Zr (P63/mmc, hexagonal), isolated Te solute atom | ML-r²SCAN | E_sol relative to the pure solute element -1.09 eV
Ir (Fm-3m, cubic), isolated Ta solute atom | ML-r²SCAN | E_sol relative to the pure solute element -2.35 eV